Surrogate-model predictions for real and hypothetical materials

Mg1 Pd16 Rh1 Sn4 in Pmmn, No. 59
functional: ML-DFT (r2SCAN)
product of electrical resistivity ρ and carrier mean free path λ: 25.3 ×10⁻¹⁶ Ω m²

Dy6 Ga4 Mg5 V2 in C2/m, No. 12
functional: ML-DFT (r2SCAN)
product of electrical resistivity ρ and carrier mean free path λ: 42.3 ×10⁻¹⁶ Ω m²

Au1 Sr1 in Cmcm, No. 63
functional: ML-DFT (r2SCAN)
product of electrical resistivity ρ and carrier mean free path λ: 16.5 ×10⁻¹⁶ Ω m²

CrCu6Al5 in Cmmm
functional: ML-DFT (r2SCAN)
product of electrical resistivity ρ and carrier mean free path λ: 18.3 ×10⁻¹⁶ Ω m²

Al2 Co5 Fe3 Y4 in P1, No. 1
functional: ML-DFT (r2SCAN)
product of electrical resistivity ρ and carrier mean free path λ: 28.7 ×10⁻¹⁶ Ω m²

LaGd3AlBiO3 in Pmm2
functional: ML-DFT (r2SCAN)
product of electrical resistivity ρ and carrier mean free path λ: 57.1 ×10⁻¹⁶ Ω m²

La4Y8Zr3Rh9 in Pmm2
functional: ML-DFT (r2SCAN)
product of electrical resistivity ρ and carrier mean free path λ: 26.8 ×10⁻¹⁶ Ω m²

PaScZn17 in R3m
functional: ML-DFT (r2SCAN)
product of electrical resistivity ρ and carrier mean free path λ: 23.1 ×10⁻¹⁶ Ω m²

Hf1 Sb2 Ti2 Zr1 in Imm2, No. 44
functional: ML-DFT (r2SCAN)
product of electrical resistivity ρ and carrier mean free path λ: 27.7 ×10⁻¹⁶ Ω m²

Al2 Cu1 Na2 in P4/mbm, No. 127
functional: ML-DFT (r2SCAN)
product of electrical resistivity ρ and carrier mean free path λ: 22.4 ×10⁻¹⁶ Ω m²

NdHfZn5Rh2Au in P4/mmm
functional: ML-DFT (r2SCAN)
product of electrical resistivity ρ and carrier mean free path λ: 17.5 ×10⁻¹⁶ Ω m²

Ag1 In4 Pd2 Sr1 in R-3m, No. 166
functional: ML-DFT (r2SCAN)
product of electrical resistivity ρ and carrier mean free path λ: 14.9 ×10⁻¹⁶ Ω m²

C1 Sc3 Si1 in Cmcm, No. 63
functional: ML-DFT (r2SCAN)
product of electrical resistivity ρ and carrier mean free path λ: 22.3 ×10⁻¹⁶ Ω m²

Hf1 Pt8 Sr3 in R3m, No. 160
functional: ML-DFT (r2SCAN)
product of electrical resistivity ρ and carrier mean free path λ: 14.6 ×10⁻¹⁶ Ω m²

Co2 Rh1 V1 in Fm-3m, No. 225
functional: ML-DFT (r2SCAN)
product of electrical resistivity ρ and carrier mean free path λ: 11.3 ×10⁻¹⁶ Ω m²

In1 Si6 Zn1 in Amm2, No. 38
functional: ML-DFT (r2SCAN)
product of electrical resistivity ρ and carrier mean free path λ: 33.0 ×10⁻¹⁶ Ω m²

EuMgPb in P-42m
functional: ML-DFT (r2SCAN)
product of electrical resistivity ρ and carrier mean free path λ: 140 ×10⁻¹⁶ Ω m²

Zr5NbRh4 in P4/mmm
functional: ML-DFT (r2SCAN)
product of electrical resistivity ρ and carrier mean free path λ: 11.3 ×10⁻¹⁶ Ω m²

HfNi5Pt6Rh10 in P3m1
functional: ML-DFT (r2SCAN)
product of electrical resistivity ρ and carrier mean free path λ: 9.1 ×10⁻¹⁶ Ω m²

La2 Na1 O6 Rh1 in P21/c, No. 14
functional: ML-DFT (r2SCAN)
product of electrical resistivity ρ and carrier mean free path λ: 233 ×10⁻¹⁶ Ω m²

Bi1 Ga13 Pt1 Si17 in P1, No. 1
functional: ML-DFT (r2SCAN)
product of electrical resistivity ρ and carrier mean free path λ: 129 ×10⁻¹⁶ Ω m²

Ge1 Te2 Y3 in Immm, No. 71
functional: ML-DFT (r2SCAN)
product of electrical resistivity ρ and carrier mean free path λ: 24.7 ×10⁻¹⁶ Ω m²

Al1 C1 Cr2 P1 in Cmm2, No. 35
functional: ML-DFT (r2SCAN)
product of electrical resistivity ρ and carrier mean free path λ: 36.4 ×10⁻¹⁶ Ω m²

Pd9CsSn2 in P4/mmm
functional: ML-DFT (r2SCAN)
product of electrical resistivity ρ and carrier mean free path λ: 23.0 ×10⁻¹⁶ Ω m²